Surrogate-model predictions

Crystal & Space group & Case & Theory & Remark & Result \\
\hline
ZrSiO4 & I41/amd & interstitial Cu next to interstitial O & estimated HSE06 hybrid DFT & shallow levels aren't counted & transition level above valence band (+1/0) 2.58 eV \\
4H-SiC & - & Si vacancy neighboring a K interstitial & surrogate HSE06 hybrid DFT & shallow levels aren't counted & transition level above valence band (+1/0) 0.36 eV \\
monoclinic ZrO2 & P21/c & Mo on Zr's site next to interstitial C & ML-predicted HSE06 hybrid DFT & shallow levels aren't counted & transition level above valence band (-1/-2) 4.05 eV \\
ordered Hf0.5Zr0.5O2 & Pc, no. 7 & Al-on-Hf substitution neighboring a Hf vacancy, alloy with ordered site occupancy & estimated HSE06 hybrid DFT & shallow levels aren't counted & transition level above valence band (0/-1) 1.22 eV \\
diamond cubic Si & Fd-3m, no. 227 & substitutional Te neighboring a Mn interstitial & ML-estimated HSE06 hybrid DFT & shallow levels aren't counted & transition level above valence band (+1/0) 1.13 eV \\
wurtzite BeO & P63mc & Re on Be's site next to Se on O's site & estimated HSE06 hybrid DFT & shallow levels aren't counted & transition level above valence band (0/-1) 7.18 eV \\
alpha-Al2O3 & R-3c & Zr on Al's site next to interstitial Cl & ML-predicted HSE06 hybrid DFT & shallow levels aren't counted & transition level above valence band (0/-1) 6.59 eV \\
ZB GaAs & - & C-on-Ga substitution neighboring a Te-on-As substitution & ML-estimated HSE06 hybrid DFT & shallow levels aren't counted & transition level above valence band (+2/0) 0.64 eV \\
baddeleyite-type HfO2 & - & Se-on-O substitution neighboring a C interstitial & ML-HSE06 hybrid DFT & shallow levels aren't counted & transition level above valence band (-2/-3) 5.27 eV \\
alpha-quartz SiO2 & - & Cd-on-Si substitution neighboring a Zr-on-Si substitution & ML-estimated HSE06 hybrid DFT & shallow levels aren't counted & transition level above valence band (+1/0) 0.28 eV \\
2H-WS2 & - & S vacancy neighboring a vanadium interstitial & surrogate HSE06 hybrid DFT & shallow levels aren't counted & transition level above valence band (0/-1) 1.37 eV \\
sinoite (Si2N2O) & - & Ge-on-Si substitution neighboring a N vacancy & ML-estimated HSE06 hybrid DFT & shallow levels aren't counted & transition level above valence band (-1/-2) 5.74 eV \\
zircon-type HfSiO4 & - & Sc-on-Hf substitution neighboring a Fe interstitial & ML-HSE06 hybrid DFT & shallow levels aren't counted & transition level above valence band (+3/+2) 0.53 eV \\
wurtzite GaN & P63mc & Mo on Ga's site next to a vacancy of N & estimated HSE06 hybrid DFT & shallow levels aren't counted & transition level above valence band (0/-1) 2.95 eV \\
hexagonal La2O3 & - & Si-on-La substitution neighboring a vanadium interstitial & ML-estimated HSE06 hybrid DFT & shallow levels aren't counted & transition level above valence band (+1/0) 4.23 eV \\
rhombohedral perovskite LaAlO3 & - & Cr interstitial neighboring a Cr interstitial & ML-estimated HSE06 hybrid DFT & shallow levels aren't counted & transition level above valence band (+1/0) 4.06 eV \\